Surrogate-model predictions for known or invented materials (not first-principles results).

Imma Zn2SnO4(101) [spinel (111)] on I4/mmm Rb2CaH4(001) was studied in ML-r2SCAN+rVV10 with HSE06 band edges, where its ΔE_v (film relative to the substrate) equals -0.14 eV. Within ML-r2SCAN+rVV10, tetragonal Bi2O2Se(112) on a rhombohedral RhF3(10-14) substrate (remark: this method failed a lab check) is found to have a work of separation per unit area of 1.88 J/m^2. Within ML-r2SCAN, VIr3 on InGaAs2(001) is found to have an interfacial energy σ of 1.26 J/m^2. monoclinic Sr3CaU2N6 (#12) (calculated at 300 K) was studied in ML-r2SCAN, where its k_L (no isotope scattering) equals 6.3 W/mK. cubic Y2O3(110) deposited on cubic CsPbBr3(110) was studied in ML-r2SCAN+rVV10 with HSE06 band edges, where its ΔE_v (film relative to the substrate) equals -2.39 eV. Within ML-r2SCAN+rVV10, AlF3(01−12) with a Sc(0001) overlayer (remark: this method failed a lab check) is found to have an interface separation energy of 1.55 J/m^2. amorphous Si0.9Ba0.1O1.9 deposited on GaP was studied in ML-r2SCAN with hybrid band edges (remark: a learned potential made the glass; this method failed a lab check), where its ΔE_c (insulator relative to the semiconductor) equals 2.83 eV. β-AlIn0.25Ga0.75O3/β-Al1.5In0.5O3 on β-Ga2O3(010) was studied in an ML model of a dielectric-dependent hybrid + SOC (remark: this method failed a lab check), where its ΔE_v (first layer relative to the second layer) equals 0.15 eV. Within ML-r2SCAN with HSE06 band edges, F vacancy in BaSr2CoO4F (I4/mcm) (remark: further charges may be stable) is found to have a (+/0) level relative to the valence band maximum of 2.26 eV. Cs2Mo2O7 (P-1) was studied in ML-r2SCAN (remark: without LO-TO splitting), where its top zone-centre optical mode equals 956 1/cm. Within ML-r2SCAN, Y2Co2Ga (Immm) is found to have a predicted bandgap energy of 0.00 eV. Within ML-r2SCAN+rVV10, Ni2Si(210) with a Cr(110) overlayer (remark: this method failed a lab check) is found to have an interface separation energy of 4.24 J/m^2. Within ML-r2SCAN+U, hexagonal BaZnGa6Ge7O25 (#173) is found to have an elastic shear modulus of 45.2 GPa. BaTi on amorphous SiO2 was studied in ML-r2SCAN (remark: a learned potential made the glass), where its W_sep (unrelaxed) equals 2.69 J/m^2. Neutral Va_O in orthorhombic LaSrO3 (#62) (O-rich growth conditions) was studied in ML-r2SCAN, where its defect formation energy equals -0.14 eV. Within ML-r2SCAN, monoclinic Sc5In3(10-1) surface (#12) is found to have a surface energy of 1.23 J/m^2.